# Machine-learning estimates (not simulated directly)

[ML-r2SCAN with HSE06 band edges] Ba3AlF9 [Pnma], La on Ba's site, in the growth that favours it most (remark: further charges may be stable): formation energy for EF in the middle of the band gap = -1.85 eV
[ML-r2SCAN with HSE06 band edges] CaFe4O7 [Pmn21], oxygen vacancy (VO), in the growth that favours it most (remark: further charges may be stable): formation energy for EF in the middle of the band gap = 0.97 eV
[ML-r2SCAN+rVV10 with HSE06 band edges] OS2 [C2/m], arsenic replacing sulfur (AsS), in the growth that favours it most (remark: further charges may be stable): formation energy for EF in the middle of the band gap = 1.64 eV
[ML-r2SCAN+rVV10 with HSE06 band edges] RbGdTe2 [R-3m], gadolinium-on-rubidium antisite defect (GdRb), in the growth that favours it most (remark: further charges may be stable): formation energy for EF in the middle of the band gap = -0.05 eV
[an ML model of the study of a defect (r2SCAN+rVV10, against HSE06's band edges)] Sb2Te3 [C2/m], platinum interstitial defect (Pt(i)) (remark: further charges may be stable): ΔEf of the defect at midgap under optimal growth conditions for its formation = 1.44 eV
[ML-r2SCAN with HSE06 band edges] Ti2NiPdGe2 [Pm], Tl on Ti's site, in the growth that favours it most (remark: further charges may be stable): formation energy for EF in the middle of the band gap = 2.14 eV
[an ML model of the study of a defect (r2SCAN, against HSE06's band edges)] CeHSe [P63/mmc], lithium replacing selenium (LiSe) (remark: further charges may be stable): ΔEf of the defect at midgap under optimal growth conditions for its formation = 1.70 eV
[ML-r2SCAN with HSE06 band edges] K2AsS3 [C2/m], sulfur vacancy (VS), in the growth that favours it most (remark: further charges may be stable): formation energy for EF in the middle of the band gap = 0.49 eV
[an ML model of the study of a defect (r2SCAN, against HSE06's band edges, with one trapped carrier's self-interaction removed)] Ca7In2O10 [P-1], samarium replacing calcium (SmCa) (remark: further charges may be stable): ΔEf of the defect at midgap under optimal growth conditions for its formation = -0.47 eV
[ML-r2SCAN with HSE06 band edges] La2MgGeO6 [R-3], Gd on La's site, in the growth that favours it most (remark: further charges may be stable): formation energy for EF in the middle of the band gap = 0.21 eV
[an ML model of the study of a defect (r2SCAN, against HSE06's band edges)] RbAl2PSe2 [P-4m2], arsenic replacing selenium (AsSe) (remark: further charges may be stable): ΔEf of the defect at midgap under optimal growth conditions for its formation = 0.65 eV
[ML-r2SCAN with HSE06 band edges] TiO2 [Pbcn], native oxygen interstitial (O(i)), in the growth that favours it most (remark: further charges may be stable): formation energy for EF in the middle of the band gap = 3.27 eV
[ML-r2SCAN+rVV10 with HSE06 band edges] Ba2SiTe2Se2 [P21/m], nitrogen replacing tellurium (NTe), in the growth that favours it most (remark: further charges may be stable): formation energy for EF in the middle of the band gap = 3.08 eV
[ML-r2SCAN with HSE06 band edges] BaTe2O6 [Cmcm], hydrogen interstitial defect (H(i)), in the growth that favours it most (remark: further charges may be stable): formation energy for EF in the middle of the band gap = 0.22 eV
[an ML model of the study of a defect (r2SCAN, against HSE06's band edges)] LaMg2V3O12 [P-1], oxygen vacancy (Vac(O)) (remark: further charges may be stable): ΔEf of the defect at midgap under optimal growth conditions for its formation = 0.73 eV
[ML-r2SCAN with HSE06 band edges] ordered LiTa0.5Nb0.5O3 [R3], cobalt replacing lithium (CoLi), in the growth that favours it most (remark: further charges may be stable): formation energy for EF in the middle of the band gap = -0.86 eV
[ML-r2SCAN with HSE06 band edges] Ag2IrF6 [P-62m], oxygen replacing fluorine (OF), in the growth that favours it most (remark: further charges may be stable): formation energy for EF in the middle of the band gap = 1.04 eV
[an ML model of the study of a defect (r2SCAN, against HSE06's band edges)] Ge3N4 [P63/m], lithium replacing germanium (LiGe) (remark: further charges may be stable): ΔEf of the defect at midgap under optimal growth conditions for its formation = 4.48 eV
[ML-r2SCAN+rVV10 with HSE06 band edges] Ge2B2SeS3 [R3m], Sb on Ge's site, in the growth that favours it most (remark: further charges may be stable): formation energy for EF in the middle of the band gap = 1.30 eV
[ML-r2SCAN+rVV10 with HSE06 band edges] BiSb7Te12 [C2/m], F on Te's site, in the growth that favours it most (remark: further charges may be stable): formation energy for EF in the middle of the band gap = 1.23 eV
[ML-r2SCAN with HSE06 band edges] FeSbTe [P21/c], iron vacancy (VFe), in the growth that favours it most (remark: further charges may be stable): formation energy for EF in the middle of the band gap = 1.28 eV
[ML-r2SCAN+rVV10 with HSE06 band edges] Ca6Sb2AsP [P21/c], Fe on Ca's site, in the growth that favours it most (remark: further charges may be stable): formation energy for EF in the middle of the band gap = 1.98 eV
[ML-r2SCAN+rVV10 with HSE06 band edges] Cs2LuMg2ScSe6 [P21/c], magnesium vacancy (VMg), in the growth that favours it most (remark: further charges may be stable): formation energy for EF in the middle of the band gap = 0.46 eV
[ML-r2SCAN+rVV10 with HSE06 band edges] BaPdTe [I41md], Cl on Te's site, in the growth that favours it most (remark: further charges may be stable): formation energy for EF in the middle of the band gap = 1.76 eV
[an ML model of the study of a defect (r2SCAN+rVV10, against HSE06's band edges)] Sr2ZnTaO5F [Pc], sodium replacing oxygen (NaO) (remark: further charges may be stable): ΔEf of the defect at midgap under optimal growth conditions for its formation = 2.30 eV
[an ML model of the study of a defect (r2SCAN, against HSE06's band edges)] AgCrSnSe4 [Imma], F on Se's site (remark: further charges may be stable): ΔEf of the defect at midgap under optimal growth conditions for its formation = 0.62 eV
[ML-r2SCAN with HSE06 band edges] Sn2Pt3Se8 [Pbam], platinum vacancy (VPt), in the growth that favours it most (remark: further charges may be stable): formation energy for EF in the middle of the band gap = 1.31 eV
[ML-r2SCAN with HSE06 band edges] GeZrO4 [Cmmm], native zirconium interstitial (Zr(i)), in the growth that favours it most (remark: further charges may be stable): formation energy for EF in the middle of the band gap = 1.13 eV
[ML-r2SCAN+rVV10 with HSE06 band edges] Cu2CdSnTe2Se2 [C2], antimony replacing tin (SbSn), in the growth that favours it most (remark: further charges may be stable): formation energy for EF in the middle of the band gap = 0.73 eV
[an ML model of the study of a defect (r2SCAN, against HSE06's band edges)] Sc2WO6 [P42/mnm], iridium interstitial defect (Ir(i)) (remark: further charges may be stable): ΔEf of the defect at midgap under optimal growth conditions for its formation = 2.43 eV
[ML-r2SCAN with HSE06 band edges] Rb2GeO3 [Cmcm], interstitial O, in the growth that favours it most (remark: further charges may be stable): formation energy for EF in the middle of the band gap = 1.98 eV
[ML-r2SCAN with HSE06 band edges] thoreaulite (SnTa2O6), native tantalum interstitial (Ta(i)), in the growth that favours it most (remark: further charges may be stable): formation energy for EF in the middle of the band gap = 3.76 eV